Within ML-r2SCAN with HSE06 band edges, YGa₂/AlGaN₂(0001̄) (remark: this method failed a lab check) is found to have an n-type SBH of 1.70 eV.

Ti4SrN2 (space group Cmcm) was studied in ML-r2SCAN meta-GGA, where its room-temperature resistivity equals 47 micro-ohm cm.